Values estimated by a neural network for possibly hypothetical materials

Calculations on triclinic P₁₆H₁₂CoTe₈ in No. 2 with ML-HSE06 hybrid DFT yield a high-frequency dielectric constant of 6.84.
With ML-HSE06 hybrid DFT, we obtain for hexagonal CaTa₄S₁₁ in No. 182 a high-frequency dielectric constant of 8.4.
Calculations on monoclinic MnIn₂Cl₂F₂ in No. 12 with ML-HSE06 hybrid DFT yield a high-frequency dielectric constant of 4.22.
Calculations on RbGdP4O12 in Pbcn with ML-r2SCAN meta-GGA yield an electronic dielectric permittivity ε_el (r2SCAN meta-GGA) of 2.51.
Calculations on trigonal SrV₃AsSe₂O₁₅ in No. 150 with ML-r2SCAN meta-GGA yield an electronic dielectric permittivity ε_el (r2SCAN meta-GGA) of 3.72.
Calculations on monoclinic Ga₂₄ZrSi₇C₈N₂₄ in No. 8 with ML-r2SCAN meta-GGA yield an electronic dielectric permittivity ε_el (r2SCAN meta-GGA) of 5.73.
With ML-r2SCAN meta-GGA, we obtain for monoclinic KBiO₃ (potassium bismuthate) in No. 8 an electronic dielectric permittivity ε_el (r2SCAN meta-GGA) of 4.04.
With ML-r2SCAN meta-GGA, we obtain for triclinic K₂BiPb₂O₅ in No. 1 a high-frequency dielectric constant of 4.86.
With ML-r2SCAN+U and HSE06, we obtain for orthorhombic Rb₂NaTiF₆ in No. 71 a high-frequency dielectric constant of 2.08.
Calculations on orthorhombic Co₂TiO₅ in No. 38 with ML-r2SCAN meta-GGA yield a high-frequency dielectric constant of 7.55.
Calculations on tetragonal Sm₄Si₂Te₂SeO₇ in No. 141 with ML-r2SCANh yield a high-frequency dielectric constant of 5.43.
With ML-HSE06 hybrid DFT, we obtain for orthorhombic CsLiThO₃ in No. 63 a high-frequency dielectric constant of 3.29.
With ML-r2SCANh, we obtain for monoclinic Sr₄Ca₆Zr₅Pb₅O₃₀ in No. 14 a high-frequency dielectric constant of 4.33.
Calculations on trigonal Fe₄V₂O₉ in No. 165 with ML-HSE06 hybrid DFT yield a high-frequency dielectric constant of 6.77.
With ML-r2SCAN and r2SCAN+rVV10, we obtain for monoclinic K₂MnP₂S₆ in No. 14 a high-frequency dielectric constant of 4.22.
With ML-HSE06 hybrid DFT, we obtain for rhombohedral Y₂In₃N₅ in No. 160 a high-frequency dielectric constant of 6.80.
Calculations on monoclinic NaPaO₃ in No. 7 with ML-r2SCAN meta-GGA yield an electronic dielectric permittivity ε_el (r2SCAN meta-GGA) of 4.05.
Calculations on tetragonal LiGaO₂ (lithium metagallate) in No. 141 with ML-HSE06, on the structure from r2SCAN+U yield a high-frequency dielectric constant of 3.54.
With ML-r2SCAN and HSE06, we obtain for NaGaCl4 in C2/m a high-frequency dielectric constant of 2.49.
With ML-r2SCAN meta-GGA, we obtain for monoclinic AgGaGe₂Se₆ in No. 9 a high-frequency dielectric constant of 6.86.
Calculations on orthorhombic Zn₂VN₃ in No. 36 with ML-HSE06 hybrid DFT yield a high-frequency dielectric constant of 7.22.
With ML-HSE06 hybrid DFT, we obtain for orthorhombic Pb₂Ta₂O₇ (lead pyrotantalate) in No. 36 a high-frequency dielectric constant of 5.13.
Calculations on monoclinic Ag₂ZnSiTe₃Se in No. 8 with ML-r2SCAN and r2SCAN+rVV10 yield a high-frequency dielectric constant of 9.0.
With ML-r2SCAN meta-GGA, we obtain for triclinic Li₆CuB₄O₁₀ in No. 2 an electronic dielectric permittivity ε_el (r2SCAN meta-GGA) of 2.71.